Learned estimates of DFT results for real and hypothetical materials (not calculations):

We ran ML-r2SCAN+rVV10 on Fm-3m Rb2O(111) on C2/m NiPS3(001) (remark: this method failed a lab check) and found that its work of separation per unit area is 0.5 J m⁻².
When a cubic Na$_2$Se(110)/cubic BaSnO$_3$(100) junction is calculated with ML-r2SCAN+rVV10 (remark: this method failed a lab check), the work of separation per unit area is 1.0 J m⁻².